Estimates, from a fitted model

# ML-estimated band gap [eV]; ML-estimated mean atomic volume [Å³]; ML-estimated formation enthalpy [eV/atom]; ML-estimated Debye temperature θ_D [K]; ML-estimated highest phonon frequency [cm⁻¹]
K$_{2}$CdSiSe$_{4}$ = 2.9, 27.7, -1.04, 187, 415
Cu$_{0.9}$Ag$_{0.1}$Zn$_{2}$InSe$_{4}$ = 1.3, 23.6, -0.67, 245, 227
GaSb$_{0.77}$As$_{0.23}$ = 0.66, 27.0, -0.25, 283, 248
In$_{0.1}$Al$_{0.9}$As$_{0.1}$P$_{0.9}$ = 2.3, 21.2, -0.71, 463, 465
BaMgBiCl = 1.0, 32.1, -1.51, 205, 253
Cs$_{0.7}$Rb$_{0.3}$SbO$_{3}$ = 3.6, 17.49, -1.85, 306, 787
Fe$_{2}$Sb$_{3}$PdS$_{3}$ = 0.40, 18.26, -0.42, 341, 364
Ba$_{6}$Y$_{3}$In$_{5}$GeTe$_{16}$ = 1.0, 34.6, -1.29, 169, 200
Mg$_{2}$NiV$_{2}$O$_{8}$ = 2.3, 10.93, -2.49, 583, 906
Eu$_{0.02}$Sc$_{0.98}$PO$_{4}$ = 7.0, 10.72, -3.29, 697, 1110
LiCu3FeTe4 = 0.49, 23.5, -0.28, 192, 301
Zr$_{0.28}$Ti$_{0.72}$SnSe$_{3}$ = 0.68, 24.4, -0.95, 199, 286
TlSBr = 2.2, 29.3, -0.48, 124, 370
Imma Y$_{0.92}$La$_{0.08}$AgZrS$_{4}$ = 1.8, 23.0, -1.65, 250, 366
I4$_{1}$/acd Be$_{0.09}$Cd$_{2.91}$As$_{2}$ = 0.32, 24.9, -0.11, 186, 337
Ba$_{3}$CoSe$_{4}$Cl = 1.6, 29.4, -1.86, 200, 273